# Neural-network predictions for materials that may not exist (not simulated directly)

ML-r2SCAN+rVV10 gives an AgYTe2(100)/rhombohedral Al2O3(01-12) stack (remark: this method failed a lab check) an interfacial work of separation of 0.6 J/m2.
ML-r2SCAN+rVV10 gives Fm-3m PbF2(111) on R3m Sb2TeSe2(0001) (remark: this method failed a lab check) an interfacial work of separation of 0.3 J/m2.
ML-r2SCAN+rVV10 predicts that a Ti5Si3(10-10)/BaMg2P2(0001) stack (remark: this method failed a lab check) has an interfacial work of separation of 2.0 J/m2.
ML-r2SCAN+rVV10 predicts that an In(101)/Co3O4(110) stack (remark: this method failed a lab check) has an interfacial work of separation of 1.8 J/m2.
ML-r2SCAN+rVV10 predicts that a SiO2(100) (I-42d)/ScAlN2(110) [wurtzite (10-10)] stack, coincidence cell 3 (remark: this method failed a lab check) has an interfacial work of separation of 2.7 J/m2.
ML-r2SCAN+rVV10 predicts that a Hf(0001)/LiGa(111) stack (remark: this method failed a lab check) has an interfacial work of separation of 2.1 J/m2.
ML-r2SCAN+rVV10 gives a RbH(100)/AlInAs2(001) [zincblende (100)] stack (remark: this method failed a lab check) an interfacial work of separation of 0.8 J/m2.
ML-r2SCAN+rVV10 gives an YPt2(111)/MgTiO3(01-12) stack, coincidence cell 2 (remark: this method failed a lab check) an interfacial work of separation of 2.1 J/m2.
ML-r2SCAN+rVV10 gives a Ti5Te4(110)/In(110) stack, coincidence cell 2 (remark: this method failed a lab check) an interfacial work of separation of 0.7 J/m2.
ML-r2SCAN+rVV10 gives Pm-3m LaAlO3(100) on I4/mmm Ba4As2O(001) (remark: this method failed a lab check) an interfacial work of separation of 1.4 J/m2.
ML-r2SCAN+rVV10 gives a LiPb(10-11)/NbRh3(100) stack (remark: this method failed a lab check) an interfacial work of separation of 2.8 J/m2.
ML-r2SCAN+rVV10 gives an Al(100)/NbC(100) stack (remark: this method failed a lab check) an interfacial work of separation of 1.7 J/m2.
ML-r2SCAN+rVV10 predicts that a PdCoO2(0001)/TeO3(0001) stack (remark: this method failed a lab check) has an interfacial work of separation of 4.2 J/m2.
ML-r2SCAN+rVV10 gives Pnma Ca2Ge(100) on P-4m2 Ga2AsP(100) [zincblende (110)], fit 3 (remark: this method failed a lab check) an interfacial work of separation of 1.3 J/m2.
ML-r2SCAN+rVV10 gives a ZrTe2(0001)/cubic CdSe(100) stack (remark: this method failed a lab check) an interfacial work of separation of 0.3 J/m2.
ML-r2SCAN+rVV10 gives a Ti2AlN(0001)/LaSb(100) stack (remark: this method failed a lab check) an interfacial work of separation of 2.5 J/m2.